Estimated by a model fitted to DFT

The C_O-W_Hf pair in baddeleyite-type HfO2 was studied in surrogate HSE06, where its binding energy (positive if they attract) (C_O(+6) + W_Hf(+2) → C_O–W_Hf(+8)) equals -2.31 eV.